Rough figures, taken from calculations and perturbed at random

Compound  Space group  System  Theory  Remark  Result
HfO2  Pca21  Ti on Hf's site next to a vacancy of O  approximate HSE06  -  binding energy (positive if they attract) (Ti_Hf(-2) + v_O(0) → Ti_Hf–v_O(-2)) 0.25 eV
tungstenite (WS2)  No. 194  (V_W–Re_W) defect complex  approximate HSE06  the donor level of Re_W is probably too deep  binding energy (positive if they attract) (between neutral defects) 1.57 eV
h-BN  -  (O_N–O_N) defect complex  approximate HSE06  -  binding energy (positive if they attract) (Fermi level at the valence band's top) -1.47 eV
w-AlN  -  (V_Al–Sc_Al) defect complex  approximate HSE06  Sc_Al–v_Al can rearrange into a lower defect  transition level above valence band (-2/-3) 2.88 eV
α-quartz SiO2  No. 154  (Cu_i–Sn_Si) defect complex  approximate HSE06  -  binding energy (positive if they attract) (between neutral defects) 1.6 eV
2H-WSe2  -  (V_W–Mo_W) defect complex  approximate HSE06  -  binding energy (positive if they attract) (Fermi level at the valence band's top) -0.24 eV
B1 MgO  -  (V_O–V_O) defect complex  approximate HSE06  -  transition level above valence band (+1/0) 4.2 eV
zinc-blende GaAs  -  (Ga_As–Be_Ga) defect complex  approximate HSE06  -  binding energy (positive if they attract) (Fermi level at the valence band's top) 0.48 eV
ZrSiO4  I41/amd  Ru migration by the interstitial mechanism, zircon-type, charge +1, unpaired electrons: 1  approximate r2SCAN  If the spin changes on the way, to 3 unpaired electrons, the barrier in r2SCAN could be as low as 1.00 eV; If the spin changes on the way, to 3 unpaired electrons, the barrier in HSE06 could be as low as 1.02 eV  migration barrier (at least along [0 0 1]) 1.48 eV
wurtzite BeO  No. 186  (V_O–B_Be) defect complex  approximate HSE06  B_Be–v_O can rearrange into a lower defect  binding energy (positive if they attract) (Fermi level at the valence band's top) -1.65 eV
4H-SiC  P63mc  B on C's site next to Mg on Si's site  approximate HSE06  B_C–Mg_Si can rearrange into a lower defect  transition level above valence band (-1/-2) 1.75 eV
diamond cubic Si  Fd-3m  Al on Si's site next to Ga on Si's site  approximate HSE06  -  binding energy (positive if they attract) (between neutral defects) 0.67 eV
α-GaN  -  (Li_Ga–B_Ga) defect complex  approximate HSE06  -  binding energy (positive if they attract) (Fermi level at the conduction band's bottom) 0.09 eV
HfZrO4  Pc  La on Hf's site next to Ta on Hf's site, an ordered alloy  approximate HSE06  some electrons of La_Hf–Ta_Hf(-5) may be the host's own; La_Hf–Ta_Hf(-5) may not be converged; some electrons of Ta_Hf(-4) may be the host's own  binding energy (positive if they attract) (La_Hf(-1) + Ta_Hf(-4) → La_Hf–Ta_Hf(-5)) 0.02 eV
α-quartz GeO2  -  (V_Ge–Hf_Ge) defect complex  approximate HSE06  v_Ge can rearrange into a lower defect  binding energy (positive if they attract) (between neutral defects) 2.09 eV
molybdenite (MoS2)  No. 194  (V_Mo–O_S) defect complex  approximate HSE06  -  transition level above valence band (0/-1) 0.1 eV